Output of a DFT surrogate for possibly hypothetical materials.

formula & method & remark & n-type SBH [eV] \\
\hline
I4/mcm Nb5Si3(110) contact to Fd-3m Gd2Sn2O7(110) & ML-r2SCAN+rVV10 with HSE06 band edges & this method failed a lab check; 4f levels left out & 0.9 \\
P-6m2 WC(10-10) contact to Pmn2_1 Cu2HgSiS4(010) & ML-r2SCAN+rVV10 with HSE06 band edges & this method failed a lab check & 0.7 \\
Fm-3m Au(100) contact to Cmc2_1 K2Se3(100), coincidence cell 2 & ML-r2SCAN+rVV10 with HSE06 band edges & this method failed a lab check & 0.5 \\
Fm-3m TiN(100) contact to R-3m CaGa2As2(10-14) & ML-r2SCAN+rVV10 with HSE06 band edges & this method failed a lab check & 0.8 \\
Pm-3m NbRh3(100) contact to F-43m AlSb(100) & ML-r2SCAN+rVV10 with HSE06 band edges & this method failed a lab check & 1.2 \\
P4_132 Ta3Al2C(100) contact to R-3m KPrO2(10-14) & ML-r2SCAN+rVV10 with HSE06 band edges & this method failed a lab check; 4f levels left out & 1.0 \\
I4/mmm In(001) on R-3m Ba2PCl(10-14) & ML-r2SCAN+rVV10 with HSE06 band edges & this method failed a lab check & 0.5 \\
P2_1/m ZrTe3(001) contact to I4_1/a NbO2(100) & ML-r2SCAN+rVV10 with HSE06 band edges & this method failed a lab check & 0.7 \\
I4/mmm TiH2(101) contact to P-4m2 Si3Ge(210) [diamond structure (310)] & ML-r2SCAN+rVV10 with HSE06 band edges & this method failed a lab check & 0.4 \\
Pm-3m ScPt3(110) contact to I-42d CuGaS2(101) & ML-r2SCAN+rVV10 with HSE06 band edges & this method failed a lab check & 1.3 \\
Fd-3m YPt2(111) on P41212 TeO2(101) & ML-r2SCAN+rVV10 with HSE06 band edges & this method failed a lab check & 1.3 \\
P2_12_12 Pd7Se4(100) contact to Pna2_1 ZnCl2(010) & ML-r2SCAN+rVV10 with HSE06 band edges & this method failed a lab check & 2.4 \\
R-3m LiPb(11-20) on F-43m GaN(110) & ML-r2SCAN+rVV10 with HSE06 band edges & this method failed a lab check & 0.9 \\
Fm-3m DyH2(111) contact to Cmc2_1 Gd3GaO6(110) & ML-r2SCAN+rVV10 with HSE06 band edges & this method failed a lab check; 4f levels left out & 1.1 \\
P-3m1 TiTe2(0001) on C2/m Ga4GeO8(001) & ML-r2SCAN+rVV10 with HSE06 band edges & this method failed a lab check & 0.4 \\
Pmmn Ag3Sn(001) contact to Pm-3m SrTiO3(100) & ML-r2SCAN+rVV10 with HSE06 band edges & this method failed a lab check & 0.3 \\
Fm-3m Pd(111) contact to P6_3mc InN(10-10), coincidence cell 2 & ML-r2SCAN+rVV10 with HSE06 band edges & this method failed a lab check & -0.4 \\
P42/mnm TaO2(110) on P-3m1 MgCl2(0001) & ML-r2SCAN+rVV10 with HSE06 band edges & this method failed a lab check & 2.0 \\
P-6m2 NbN(10-12) contact to Fd-3m MgIn2S4(100) & ML-r2SCAN+rVV10 with HSE06 band edges & this method failed a lab check & 0.4 \\
Im-3m Ir3Ge7(110) contact to Pbca ZnSb(010) & ML-r2SCAN+rVV10 with HSE06 band edges & this method failed a lab check & 0.6 \\
P6_3/mmc Ho(10-11) contact to Pnma CaSc2O4(100) & ML-r2SCAN+rVV10 with HSE06 band edges & this method failed a lab check; 4f levels left out & 0.9 \\
P-6m2 WC(10-10) contact to Fm-3m Li2S(110) & ML-r2SCAN+rVV10 with HSE06 band edges & this method failed a lab check & 1.8 \\
P6_3/mmc Ti2AlN(0001) contact to P-31m CaSb2O6(10-11) & ML-r2SCAN+rVV10 with HSE06 band edges & this method failed a lab check & 0.5 \\
I4_1/amd Mo2N(001) contact to Fm-3m CaO(100) & ML-r2SCAN+rVV10 with HSE06 band edges & this method failed a lab check & 1.6 \\